At the ML-r²SCAN level, Ca2GaIrO6 (#14) shows a bulk modulus B of 183 GPa. According to ML-r²SCAN, Ca8Y7Bi8GaSe32 (Cm) has an ion-clamped dielectric constant (r²SCAN) of 8.3. According to ML-r²SCAN, a neutral vacant silver site in La3Ag2Al9 (#71) (silver-rich environment) has a defect formation energy of 1.22 eV. According to ML-HSE06 with spin–orbit coupling, the Hg0.375Mg0.625S0.8125Se0.1875/In0.1875Ga0.8125As0.625Sb0.375 heterojunction, strained to GaSb (001) (remark: this method failed a lab check) has a CBO (In0.1875Ga0.8125As0.625Sb0.375 − Hg0.375Mg0.625S0.8125Se0.1875) of -0.11 eV. According to ML-r²SCAN with HSE06 band edges, a carbon-on-oxygen substitution in yttrium tungstate (#60) (remark: further charges may be stable) has a (1−/0) thermodynamic transition level above the valence band edge of 4.06 eV. At the ML-r²SCAN and r²SCAN+rVV10 level, Ba4TeS3 (#65) shows a total (electronic + ionic) dielectric constant of 13.2. According to ML-r²SCAN, gallium(III) fluoride (#167) has an average linear thermal expansion coefficient at 300 K of 20.5 ×10⁻⁶ K⁻¹. At the ML-r²SCAN+rVV10 level, 1L h-BN on a Pd(100) electrode shows an unrelaxed separation energy per unit area of 0.62 J/m2. According to ML-HSE, SrCaGa4O8 (#4) has a predicted bandgap energy of 4.80 eV. At the ML-r²SCAN with HSE06's shift level, a-Si–Ca–O–N (32.5 at.% Si, 7.6 at.% Ca, 34.1 at.% O and 25.7 at.% N) (remark: a learned potential made the glass; this method failed a lab check) shows a predicted optical band gap (Tauc) of 5.26 eV. According to ML-DD-RSH-CAM, a nitrogen-on-oxygen substitution in Ba4AgAuO6 (#63) (remark: further charges may be stable) has a (0/1+) thermodynamic transition level above the valence band edge of 1.38 eV. According to ML-r²SCAN+D3, a-SiSeS (atomic ratio Si:Se:S = 60:4:36) (remark: a learned potential made the glass) has a ΔE_f of -0.35 eV per atom.